Predictions of a model fitted to DFT for real and hypothetical materials (not simulated directly):

At the ML-r²SCAN+rVV10 level, ordered GeTe0.875S0.125 [P-1, No. 2] shows a static dielectric constant ε_0 of 45.0.
According to ML-r²SCAN and r²SCAN+rVV10, As2MgSi [P-42c, No. 112] has a static dielectric constant ε_0 of 11.0.